Machine-learning estimates, not calculations

Zn(0001) on Ti-ended PbTiO3(100) (tetragonal perovskite structure) | ML-predicted r2SCAN+rVV10 (remark: this method failed a lab check: a work of adhesion's change between two substrates) | separation work: 0.69 J m-2